Estimates, from a fitted model

Each compound, then its ML-estimated coefficient of thermal conductivity [W/mK]
Fe0.85Ni0.15Se, 1.8
Sr2AlTiSi2O9F, 1.7
BaTi0.95W0.05O3, 3.7
Eu2NiO3 [Immm, no. 71], 2.8
Li2YNdF8, 3.6
KZnBi, 2.1
TbSbSe2O, 1.5
Bi3CuSe6, 0.71
Zn0.98Be0.02Se, 9
CuAgO, 2.6
Ba4LuBi3O10 [Cm, no. 8], 0.9
Gd0.3Ho0.7Ga4 [P4/mbm, no. 127], 18
AgCr0.91Si1.09S4, 0.8
V0.97Cr0.03C0.93, 32
BaBeSb2, 2.1
Ta3N4, 13
LiCd4P3, 3.1
GeTi0.5W2.5, 14
Nd3Ga4.8Al0.2O12, 5.1
SrH2O2, 8
Ge2C, 70
Tl3In2SbTe7, 0.33
Bi0.83Ru0.17, 3.9
YTe2.85S0.15, 22